Q: What does ML-DD-RSH-CAM give for Li on Sr's site in Sr2InTaO6 (C2/m) (remark: further charges may be stable)?
A: The transition level above valence band (0/-1) is 1.84 eV.

Task: estimate the ML-r2SCAN+rVV10 with HSE06 band edges result for Fm-3m LaP(100) on 4H SiC(10-10).
Answer: valence offset (film less substrate) 1.26 eV

Q: What does ML-r²SCAN give for V<sub>3</sub>P (Pm-3m)?
A: The mean linear thermal expansion at 300 K is 7.4 ppm/K.

Task: estimate the ML-r2SCAN+rVV10 with HSE06 band edges result for Ta<sub>2</sub>GaC(0001) [P6<sub>3</sub>/mmc] on a GaN(0001)A [P6<sub>3</sub>mc] substrate, coincidence cell 2 (remark: this method failed a lab check).
Answer: electron barrier 1.30 eV

Task: estimate the ML model of the study of adsorption in HSE06 (starting from r2SCAN+rVV10's structures) result for a Nb<sub>7</sub>Pd<sub>22</sub>Zn<sub>7</sub>(001) slab (C2/m).
Answer: adsorption energy of S by HSE06 -1.12 eV

Task: estimate the ML-r²SCAN result for a neutral oxygen vacancy in Ra<sub>2</sub>AmTaO<sub>6</sub> (I4/m) (μ_O at the O-rich limit).
Answer: formation energy 5.79 eV

Task: estimate the ML-r2SCAN+rVV10 result for BaWO4 (I41/a).
Answer: mean lattice thermal conductivity with one isotope of each element at 300 K by the Boltzmann equation in r2SCAN 2.74 W/(m K)

Q: What does ML-r²SCAN give for amorphous Si55La36Ti9 oxide (remark: a learned potential made the glass)?
A: The predicted gap with tail states is 3.65 eV.